Surrogate-model predictions

Crystal & Symmetry & System & Method & Remark & Result \\
\hline
baddeleyite-type HfO2 & - & nearest-neighbor pair of O replacing a Hf atom and substitutional As on the O sublattice & estimated HSE06 & shallow levels aren't counted & ε(+7/+5) − E_V 0.51 eV \\
monoclinic ZrO2 & - & As atom occupying a Zr site next to As replacing a Zr atom & ML-predicted HSE06 & shallow levels aren't counted & E(+2/0) − E_VBM 2.98 eV \\
4H-SiC & - & Mg_C-Si_C pair & ML-estimated HSE06 & shallow levels aren't counted & ε(+3/+2) − E_V 0.22 eV \\
tetragonal GeO2 & - & nearest-neighbour configuration of W occupying one Ge site and Sn at a site normally held by Ge & surrogate HSE06 & shallow levels aren't counted & +1/0 thermodynamic level (from VBM) 3.33 eV \\
bulk 2H-MoS2 & - & Fe replacing a Mo atom next to a vacant Mo site & ML-HSE06 & shallow levels aren't counted & location of ε(0/-1) above the valence band edge 0.2 eV \\
α-quartz SiO2 & P3221 & substitutional P on the Si site and the K_i defect side by side & ML-estimated HSE06 & shallow levels aren't counted & transition level above valence band (0/-2) 7.41 eV \\
wurtzite AlN & P63mc & Ag_Al-O_N pair & ML-predicted HSE06 & shallow levels aren't counted & ε(+1/0) referenced to the valence band edge 0.53 eV \\
wurtzite GaN & - & nearest-neighbor pair of P at a Ga site and substitutional Li on the Ga sublattice & estimated HSE06 & shallow levels aren't counted & transition level above valence band (+1/0) 0.52 eV \\